Approximate values from a learned model for known or invented materials (not first-principles results):

compound & symmetry & method & result \\
\hline
monoclinic Pt$_3$SnO$_8$ & Cm, #8 & ML-r2SCAN+U & elastic constant C$_{66}$ 58 GPa \\
orthorhombic Co$_4$Fe$_3$In$_6$TiMg$_2$ & Pmm2, #25 & ML-r²SCAN & energy change from FM to the most stable non-FM ordering -21 meV per magnetic atom \\